Estimated by a model fitted to DFT

{"formula": "P-62m TaN(10-11) on Fd-3m ZrMo2(100)", "xc": "estimated r2SCAN+rVV10", "work of separation per unit area [J m-2]": 4.2}
{"formula": "Fe(110) on Si3N4(10−10) (α-silicon nitride structure)", "xc": "estimated r2SCAN+rVV10", "remark": "this method failed its lab check", "interface separation energy [J m-2]": 2.72}
{"formula": "cubic LaNi2 (110)/hexagonal NbB2 (10-11) junction", "xc": "estimated r2SCAN+rVV10", "work of separation per unit area [J m-2]": 3.18}
{"formula": "cubic Si (110)/cubic Cu3TaS4 (110) junction", "xc": "estimated r2SCAN+rVV10", "work of separation per unit area [J m-2]": 1.12}
{"formula": "tetragonal Hf3Si2 (110)/tetragonal Ta2Se (001) junction", "xc": "estimated r2SCAN+rVV10", "work of separation per unit area [J m-2]": 1.97}
{"formula": "hexagonal Hf5Ge3 (0001)/fcc Cu (100) junction", "xc": "estimated r2SCAN+rVV10", "work of separation per unit area [J m-2]": 3.48}
{"formula": "tetragonal MoSi2 (110)/orthorhombic BaGeO3 (001) junction", "xc": "estimated r2SCAN+rVV10", "remark": "this method failed a lab check: work of separation", "work of separation per unit area [J m-2]": 0.9}
{"formula": "P213 RuGe(100) on P42/mnm MgSb2O6(001)", "xc": "estimated r2SCAN+rVV10", "work of separation per unit area [J m-2]": 2.76}
{"formula": "P4132 Mo3Al2C(100) on Fm-3m HfC(100)", "xc": "estimated r2SCAN+rVV10", "work of separation per unit area [J m-2]": 3.43}
{"formula": "Fm-3m ScSe(100) on I4/mmm NbPd3(001)", "xc": "estimated r2SCAN+rVV10", "work of separation per unit area [J m-2]": 2.61}
{"formula": "hexagonal LaGa2 (10-11)/trigonal Ti2O (0001) junction", "xc": "estimated r2SCAN+rVV10", "work of separation per unit area [J m-2]": 2.87}
{"formula": "tetragonal Ti3Ge (110)/zircon-type ZrSiO4 (110) junction", "xc": "estimated r2SCAN+rVV10", "remark": "this method failed a lab check: work of separation", "work of separation per unit area [J m-2]": 1.42}
{"formula": "Pm-3m Ca3SnO(110) on Imma Ca3GeO(121)", "xc": "estimated r2SCAN+rVV10", "work of separation per unit area [J m-2]": 2.1}
{"formula": "B2 VTc (110)/Ruddlesden-Popper Ba2ZrS4 (001) junction", "xc": "estimated r2SCAN+rVV10", "remark": "this method failed a lab check: work of separation", "work of separation per unit area [J m-2]": 1.75}
{"formula": "body-centered tetragonal In (001)/cubic TiW (111) [bcc (111)] junction", "xc": "estimated r2SCAN+rVV10", "work of separation per unit area [J m-2]": 2.77}
{"formula": "tetragonal CoGa3 (100)/bcc Nb (110) junction", "xc": "estimated r2SCAN+rVV10", "work of separation per unit area [J m-2]": 3.69}
{"formula": "cubic LaRu2 (100)/hexagonal LaGa2 (10-12) junction", "xc": "estimated r2SCAN+rVV10", "work of separation per unit area [J m-2]": 2.62}
{"formula": "orthorhombic Pd3Te2 (021)/trigonal BaMg2P2 (0001) junction", "xc": "estimated r2SCAN+rVV10", "remark": "this method failed a lab check: work of separation", "work of separation per unit area [J m-2]": 1.4}
{"formula": "hexagonal Zn (0001)/hexagonal SrPd5 (11-21) junction", "xc": "estimated r2SCAN+rVV10", "work of separation per unit area [J m-2]": 2.89}
{"formula": "hexagonal TiB2 (0001)/cubic Si (100) junction", "xc": "estimated r2SCAN+rVV10", "remark": "this method failed a lab check: work of separation", "work of separation per unit area [J m-2]": 4.1}
{"formula": "cubic Rb2O (110)/rhombohedral Y6WO12 (01-12) junction", "xc": "estimated r2SCAN+rVV10", "work of separation per unit area [J m-2]": 1.64}
{"formula": "cubic FeRh (110)/trigonal Zr5Te6 (11-20) junction", "xc": "estimated r2SCAN+rVV10", "work of separation per unit area [J m-2]": 2.21}
{"formula": "γ-Sr2GeSe4 (010)/cubic Rb2PbCl6 (110) junction", "xc": "estimated r2SCAN+rVV10", "work of separation per unit area [J m-2]": 0.76}
{"formula": "hexagonal Sr (10-11)/tetragonal GeO2 (110) junction", "xc": "estimated r2SCAN+rVV10", "remark": "this method failed a lab check: work of separation", "work of separation per unit area [J m-2]": 2.22}
{"formula": "trigonal Ta2C (01-11)/cubic YP (100) junction", "xc": "estimated r2SCAN+rVV10", "work of separation per unit area [J m-2]": 1.97}
{"formula": "P63/mmc Zr(0001) on Cmcm YGe3(001)", "xc": "estimated r2SCAN+rVV10", "work of separation per unit area [J m-2]": 3.11}
{"formula": "Mg(0001) on ZrN(001) (rock salt structure)", "xc": "estimated r2SCAN+rVV10", "remark": "this method has passed no lab check, and failed one on pairs that react", "interface separation energy [J m-2]": 1.29}
{"formula": "Ga (010)/TaN-terminated TaN (0001) (ε-TaN type)", "xc": "estimated r2SCAN+rVV10", "remark": "this method has passed no lab check, and failed one on pairs that react", "interface separation energy [J m-2]": 1.58}
{"formula": "cubic Laves phase PrPt2 (100)/β-NaN3 (01-12) junction", "xc": "estimated r2SCAN+rVV10", "remark": "this method failed a lab check: work of separation", "work of separation per unit area [J m-2]": 0.96}
{"formula": "bcc Ta (111)/L21 Co2FeAl (100) junction", "xc": "estimated r2SCAN+rVV10", "work of separation per unit area [J m-2]": 4.83}
{"formula": "D03 LaMg3 (111)/CsCl-type TmTl (100) junction", "xc": "estimated r2SCAN+rVV10", "work of separation per unit area [J m-2]": 2.23}
{"formula": "orthorhombic GdAlO3 (001)/hexagonal Sc2O2S (0001) junction", "xc": "estimated r2SCAN+rVV10", "work of separation per unit area [J m-2]": 1.48}